Machine-learning estimates, not calculations

SiC [P63mc], As migration by the vacancy mechanism, 4H, on C's site, paired with a vacancy of C, charge 0
functional: ML-HSE06
long-range migration barrier: 3.96 eV

YF3 [Pnma], Cr migration by the interstitial mechanism, orthorhombic, charge +3
functional: ML-estimated r2SCAN
migration barrier: 1.85 eV